A fitted model's guesses for known or invented materials (not calculations).

- Ta<sub>4</sub>Te<sub>6</sub>Mo<sub>4</sub>Pt (Ima2): ML-r2SCAN+rVV10 dip reflectance 42.6 %